{"compound": "cubic TiTaNbSc", "space_group": "F4̄3m", "method": "ML-DFT (r2SCAN)", "permittivity at 633 nm (ε2)": 15}